Estimates, from a fitted model

For each compound: ML-estimated highest phonon frequency ω_max [cm⁻¹]; ML-estimated Debye θ [K]; ML-estimated total thermal conductivity [W/(cm K)]; ML-estimated atomic volume [Å^3]
CsEu₄Ni₂H₁₃ = 1439, 270, 0.0287, 13.47
Y₂MnCuO₆ = 649, 470, 0.0266, 11.12
Pb₂Mn₀.₉₇P₀.₃₅₆Te₀.₅₃₄O₆ = 939, 270, 0.0108, 13.89
Li₂N₂ = 1274, 580, 0.265, 9.28
MnSN3 = 1614, 330, 0.0482, 14.58
RuSe = 266, 300, 0.097, 16.72
Co₃(PbSe)₂ = 271, 200, 0.0117, 18.34
Al₀.₁Ga₀.₉Sb = 312, 270, 0.125, 28.5